Surrogate-model predictions

Compound; Theory; Remark; Work of separation [J/m²]
VNi3 (101) deposited on MgH2 (110); ML-r2SCAN+rVV10; this method failed a lab check: work of separation; 2.8